Estimates from a network trained on simulations for real and hypothetical materials (not calculations):

| crystal | theory | remark | work of separation [J/m²] |
|---|---|---|---|
| Pt(001) deposited on Pd2Si(0001) | ML-r2SCAN+rVV10 | this method failed a lab check | 3.79 |
| Ni(001) deposited on TiSi-terminated Ti5Si3(0001) | ML-r2SCAN+rVV10 | this method failed a lab check | 4.57 |
| Mg(0001) on MoO2(100) (tugarinovite structure) | ML-r2SCAN+rVV10 | this method failed a lab check | 1.86 |
| Cd(0001) deposited on Sr-terminated SrHfO3(010) | ML-r2SCAN+rVV10 | this method failed a lab check | 0.66 |
| Rh(001) deposited on Sn-terminated Ti2SnC(0001) | ML-r2SCAN+rVV10 | this method failed a lab check | 4.26 |
| AgMg(110) on SrO-ended SrTiO3(001) (cubic perovskite structure) | ML-r2SCAN+rVV10 | this method failed a lab check | 0.83 |
| Ni(001) deposited on Co-terminated CoSi(111) | ML-r2SCAN+rVV10 | this method failed a lab check | 4.22 |
| Pd(111) deposited on Sn-terminated Zr2SnC(0001) | ML-r2SCAN+rVV10 | this method failed a lab check | 3.68 |